Surrogate-model predictions

At the surrogate r2SCAN+rVV10 level, Fd-3m LaPt2(100) on Pm-3m TiIr3(100) shows a work of separation of 4.15 J m⁻². According to surrogate r2SCAN+rVV10, the AlB2-type YSi2(11-20)/CoGa(110) interface has a work of separation of 2.47 J m⁻².